Surrogate-model predictions

cubic Cu(100)/cubic SmRh(111) interface | ML-estimated r2SCAN+rVV10 | separation work: 3.11 J m⁻²
cubic HfIr3(111)/cubic KH(100) interface | ML-estimated r2SCAN+rVV10 (remark: this method failed a lab check: work of separation) | separation work: 1.18 J m⁻²
cubic Ca(111)/cubic V(110) interface | ML-estimated r2SCAN+rVV10 | separation work: 2.24 J m⁻²
orthorhombic PtGe2(010)/cubic RhSi(100) interface | ML-estimated r2SCAN+rVV10 | separation work: 2.01 J m⁻²
Fm-3m ThN(100) on Pm-3m LaZn(110) | ML-estimated r2SCAN+rVV10 | separation work: 1.68 J m⁻²
orthorhombic CsO(010)/cubic LiH(100) interface | ML-estimated r2SCAN+rVV10 | separation work: 0.33 J m⁻²
Pnma SrNbO3(010) on R-3m Bi(0001) | ML-estimated r2SCAN+rVV10 | separation work: 0.85 J m⁻²
tetragonal Hf2Si(001)/hexagonal MoC(10-10) interface | ML-estimated r2SCAN+rVV10 | separation work: 5.54 J m⁻²
monoclinic TiO(20-1)/cubic Li(110) interface | ML-estimated r2SCAN+rVV10 | separation work: 1.38 J m⁻²
cubic FeCo(110)/cubic Ti3AlC(100) interface | ML-estimated r2SCAN+rVV10 | separation work: 4.34 J m⁻²
cubic Li3Sb(111)/trigonal PtS2(0001) interface | ML-estimated r2SCAN+rVV10 | separation work: 0.74 J m⁻²
trigonal PtSe2(0001)/tetragonal In(101) interface | ML-estimated r2SCAN+rVV10 | separation work: 0.57 J m⁻²
cubic SrS(100)/hexagonal LaSeF(0001) interface | ML-estimated r2SCAN+rVV10 | separation work: 0.73 J m⁻²
orthorhombic Ta5B6(010)/cubic ZnSe2(100) interface | ML-estimated r2SCAN+rVV10 (remark: this method failed a lab check: work of separation) | separation work: 2.15 J m⁻²
tetragonal CdSiAs2(101)/cubic GaSb(100) interface | ML-estimated r2SCAN+rVV10 | separation work: 0.77 J m⁻²
orthorhombic KO(110)/cubic HoN(100) interface | ML-estimated r2SCAN+rVV10 | separation work: 0.71 J m⁻²